Within ML-r2SCAN+rVV10, Zr19.7Ga11.1P3.8O65.5 glass (remark: a learned potential made the glass) is found to have a formation energy relative to the pure elements of -3.1 eV/atom.

BiBN glass (atomic ratio Bi:B:N = 32:38:30, ρ = 2.446 g/cm³) was studied in ML-r2SCAN+rVV10 (remark: a learned potential made the glass), where its formation energy relative to the pure elements equals -0.4 eV/atom.